Learned estimates of DFT results:

Calculations on K0.5Na0.5Nb0.5Sb0.5O3/KTaO3 (substrate: NdScO3(001)) with an ML model of a dielectric-dependent hybrid with spin–orbit coupling (remark: this method failed a lab check) yield a conduction band discontinuity ΔEc (positive if higher in KTaO3) of -0.4 eV.
With an ML model of a dielectric-dependent hybrid with spin–orbit coupling, we obtain for NaTaxSb1−xO3 (x = 0.5)/CaSnO3 (substrate: CaZrO3(001)) (remark: this method failed a lab check) a conduction band discontinuity ΔEc (positive if higher in CaSnO3) of -0.4 eV.
Calculations on La0.5Y0.5Al0.5Sc0.5O3/KTaO3 (substrate: SrTiO3(001)) with an ML model of a dielectric-dependent hybrid with spin–orbit coupling (remark: this method failed a lab check) yield a conduction band discontinuity ΔEc (positive if higher in KTaO3) of -3.0 eV.
With an ML model of a dielectric-dependent hybrid with spin–orbit coupling, we obtain for KNbO3/Ba0.5Sr0.5Hf0.25Ti0.75O3 on Sr0.5Pb0.5Zr0.25Ti0.75O3(001) (remark: this method failed a lab check) a conduction band discontinuity ΔEc (positive if higher in Ba0.5Sr0.5Hf0.25Ti0.75O3) of 0.6 eV.
With an ML model of a dielectric-dependent hybrid with spin–orbit coupling, we obtain for K0.5Ag0.5NbO3/AgTa0.25Nb0.75O3 on SrTiO3(001) (remark: this method failed a lab check) a conduction band discontinuity ΔEc (positive if higher in AgTa0.25Nb0.75O3) of 0.1 eV.
With an ML model of a dielectric-dependent hybrid with spin–orbit coupling, we obtain for BiYO3/Ba0.5Sr0.5Zr0.75Sn0.25O3 (substrate: Sr0.5Pb0.5HfO3(001)) (remark: this method failed a lab check) a conduction band discontinuity ΔEc (positive if higher in Ba0.5Sr0.5Zr0.75Sn0.25O3) of 0.9 eV.
Calculations on β-(InxGa1−x)2O3 (x = 0.125)/β-(AlxGa1−x)2O3 (x = 0.375) (substrate: β-Al1.25In0.25Ga0.5O3(−201)) with an ML model of a dielectric-dependent hybrid with spin–orbit coupling (remark: this method failed a lab check) yield a conduction band discontinuity ΔEc (positive if higher in β-Al0.75Ga1.25O3) of 0.7 eV.
With an ML model of a dielectric-dependent hybrid with spin–orbit coupling, we obtain for β-Al0.5In0.25Ga1.25O3/β-AlxIn1−xGaO3 (x = 0.75) (substrate: β-AlIn0.25Ga0.75O3(010)) (remark: this method failed a lab check) a conduction band discontinuity ΔEc (positive if higher in β-Al0.75In0.25GaO3) of 0.3 eV.
With an ML model of a dielectric-dependent hybrid with spin–orbit coupling, we obtain for β-Al0.5In0.25Ga1.25O3/β-(AlxGa1−x)2O3 (x = 0.625) (substrate: β-Al0.75Ga1.25O3(001)) (remark: this method failed a lab check) a conduction band discontinuity ΔEc (positive if higher in β-Al1.25Ga0.75O3) of 1.0 eV.
With an ML model of a dielectric-dependent hybrid with spin–orbit coupling, we obtain for AgTaO3/SrxCa1−xTiO3 (x = 0.5) (substrate: K0.5Ag0.5Ta0.75Sb0.25O3(001)) (remark: this method failed a lab check) a conduction band discontinuity ΔEc (positive if higher in Sr0.5Ca0.5TiO3) of -0.1 eV.
Calculations on β-InGaO3/β-AlInxGa1−xO3 (x = 0.25) (substrate: β-Al0.5Ga1.5O3(010)) with an ML model of a dielectric-dependent hybrid with spin–orbit coupling (remark: this method failed a lab check) yield a conduction band discontinuity ΔEc (positive if higher in β-AlIn0.25Ga0.75O3) of 1.5 eV.
With an ML model of a dielectric-dependent hybrid with spin–orbit coupling, we obtain for LaAlxSc1−xO3 (x = 0.5)/LaLuO3 (substrate: BaSn0.75Ge0.25O3(001)) (remark: this method failed a lab check) a conduction band discontinuity ΔEc (positive if higher in LaLuO3) of 0.7 eV.
With an ML model of a dielectric-dependent hybrid with spin–orbit coupling, we obtain for YScO3/CaZrO3 (substrate: NaNbO3(001)) (remark: this method failed a lab check) a conduction band discontinuity ΔEc (positive if higher in CaZrO3) of -1.1 eV.
With an ML model of a dielectric-dependent hybrid with spin–orbit coupling, we obtain for NaTaxSb1−xO3 (x = 0.25)/BaxPb1−xTiO3 (x = 0.5) (substrate: PbHfO3(001)) (remark: this method failed a lab check) a conduction band discontinuity ΔEc (positive if higher in Ba0.5Pb0.5TiO3) of 0.4 eV.
Calculations on β-AlInxGa1−xO3 (x = 0.5)/β-Al0.75In0.5Ga0.75O3 (substrate: β-AlIn0.5Ga0.5O3(010)) with an ML model of a dielectric-dependent hybrid with spin–orbit coupling (remark: this method failed a lab check) yield a conduction band discontinuity ΔEc (positive if higher in β-Al0.75In0.5Ga0.75O3) of -0.1 eV.
Calculations on LaScO3/LaxY1−xScO3 (x = 0.5) (substrate: LaInO3(001)) with an ML model of a dielectric-dependent hybrid with spin–orbit coupling (remark: this method failed a lab check) yield a conduction band discontinuity ΔEc (positive if higher in La0.5Y0.5ScO3) of 0.0 eV.
With an ML model of a dielectric-dependent hybrid with spin–orbit coupling, we obtain for β-AlxIn1−xGaO3 (x = 0.75)/β-(AlxGa1−x)2O3 (x = 0.25) (substrate: β-Ga2O3(010)) (remark: this method failed a lab check) a conduction band discontinuity ΔEc (positive if higher in β-Al0.5Ga1.5O3) of 0.0 eV.
With an ML model of a dielectric-dependent hybrid with spin–orbit coupling, we obtain for β-(AlxGa1−x)2O3 (x = 0.75)/β-AlInxGa1−xO3 (x = 0.25) (substrate: β-Al0.25In0.25Ga1.5O3(001)) (remark: this method failed a lab check) a conduction band discontinuity ΔEc (positive if higher in β-AlIn0.25Ga0.75O3) of -0.7 eV.
Calculations on β-Al1.5In0.5O3/β-Al0.25In0.25Ga1.5O3 on β-In0.25Ga1.75O3(010) with an ML model of a dielectric-dependent hybrid with spin–orbit coupling (remark: this method failed a lab check) yield a conduction band discontinuity ΔEc (positive if higher in β-Al0.25In0.25Ga1.5O3) of -0.8 eV.
Calculations on LaAlO3/SrSnxTi1−xO3 (x = 0.75) (substrate: PbZr0.25Ti0.75O3(001)) with an ML model of a dielectric-dependent hybrid with spin–orbit coupling (remark: this method failed a lab check) yield a conduction band discontinuity ΔEc (positive if higher in SrSn0.75Ti0.25O3) of -0.4 eV.
Calculations on β-Al0.75In0.5Ga0.75O3/β-(AlxIn1−x)2O3 (x = 0.75) (substrate: β-Ga2O3(010)) with an ML model of a dielectric-dependent hybrid with spin–orbit coupling (remark: this method failed a lab check) yield a conduction band discontinuity ΔEc (positive if higher in β-Al1.5In0.5O3) of 0.9 eV.
Calculations on Ba0.5Ca0.5HfO3/SrSnO3 on BaZr0.75Ti0.25O3(001) with an ML model of a dielectric-dependent hybrid with spin–orbit coupling (remark: this method failed a lab check) yield a conduction band discontinuity ΔEc (positive if higher in SrSnO3) of -2.2 eV.
Calculations on β-(AlxGa1−x)2O3 (x = 0.375)/β-(AlxIn1−x)2O3 (x = 0.75) (substrate: β-Ga2O3(−201)) with an ML model of a dielectric-dependent hybrid with spin–orbit coupling (remark: this method failed a lab check) yield a conduction band discontinuity ΔEc (positive if higher in β-Al1.5In0.5O3) of 0.4 eV.
With an ML model of a dielectric-dependent hybrid with spin–orbit coupling, we obtain for Y0.5Bi0.5ScO3/K0.5Ag0.5Ta0.25Nb0.75O3 on BaSn0.25Ge0.75O3(001) (remark: this method failed a lab check) a conduction band discontinuity ΔEc (positive if higher in K0.5Ag0.5Ta0.25Nb0.75O3) of -2.0 eV.
Calculations on β-(AlxGa1−x)2O3 (x = 0.375)/β-Al1.25In0.25Ga0.5O3 (substrate: β-Al0.5Ga1.5O3(−201)) with an ML model of a dielectric-dependent hybrid with spin–orbit coupling (remark: this method failed a lab check) yield a conduction band discontinuity ΔEc (positive if higher in β-Al1.25In0.25Ga0.5O3) of 0.2 eV.
With an ML model of a dielectric-dependent hybrid with spin–orbit coupling, we obtain for SrTiO3/SrGeO3 (substrate: La0.5Y0.5AlO3(001)) (remark: this method failed a lab check) a conduction band discontinuity ΔEc (positive if higher in SrGeO3) of -1.2 eV.
With an ML model of a dielectric-dependent hybrid with spin–orbit coupling, we obtain for PbHfO3/BaHfxTi1−xO3 (x = 0.25) (substrate: K0.5Ag0.5NbO3(001)) (remark: this method failed a lab check) a conduction band discontinuity ΔEc (positive if higher in BaHf0.25Ti0.75O3) of -0.4 eV.
With an ML model of a dielectric-dependent hybrid with spin–orbit coupling, we obtain for NaNbxSb1−xO3 (x = 0.25)/KTaO3 (substrate: LaScO3(001)) (remark: this method failed a lab check) a conduction band discontinuity ΔEc (positive if higher in KTaO3) of 0.6 eV.
With an ML model of a dielectric-dependent hybrid with spin–orbit coupling, we obtain for NaNbO3/SrPtSe3 (substrate: NdScO3(001)) (remark: this method failed a lab check) a conduction band discontinuity ΔEc (positive if higher in SrPtSe3) of 0.5 eV.
With an ML model of a dielectric-dependent hybrid with spin–orbit coupling, we obtain for β-(InxGa1−x)2O3 (x = 0.125)/β-(AlxIn1−x)2O3 (x = 0.75) (substrate: β-Al1.25In0.5Ga0.25O3(−201)) (remark: this method failed a lab check) a conduction band discontinuity ΔEc (positive if higher in β-Al1.5In0.5O3) of 1.0 eV.
Calculations on NaNbO3/PbSnO3 (substrate: SrTiO3(001)) with an ML model of a dielectric-dependent hybrid with spin–orbit coupling (remark: this method failed a lab check) yield a conduction band discontinuity ΔEc (positive if higher in PbSnO3) of 0.4 eV.
Calculations on β-AlGaO3/β-Al0.75In0.5Ga0.75O3 (substrate: β-Al1.5Ga0.5O3(−201)) with an ML model of a dielectric-dependent hybrid with spin–orbit coupling (remark: this method failed a lab check) yield a conduction band discontinuity ΔEc (positive if higher in β-Al0.75In0.5Ga0.75O3) of -0.9 eV.